# Neural-network predictions for known or invented materials (not simulated directly)

crystal  symmetry  method  result
MgCoAs  Pnma  ML-r2SCAN  ρ 5.8 g/cm^3
Au2O3(110) on an As2Te3(100) substrate  -  ML-r2SCAN+rVV10  interface dipole (ID) 1.7 eV
TiMnMo4  C2/m  ML-r2SCAN  ρλ product along the best axis 11 ×10⁻¹⁶ Ω m²
AgNiCuF6  P42nm  ML-r2SCAN+U  resistivity–mean free path product (ρλ) 267 ×10⁻¹⁶ Ω m²
Fe3CoB2  Pmc21  ML-r2SCAN  max. plasma freq. 3.8 eV
HgSr2SeS2  Cmc21  ML-GW (G₀W₀@r2SCAN)  estimated spin-orbit-corrected direct band-gap energy 2.7 eV
Sc6GaAl2  P42/mnm  ML-r2SCAN  solar absorptance at zero transmittance 43 %
ScRhCuSi2  P-6m2  ML-r2SCAN  optical reflectivity R at 633 nm 52 %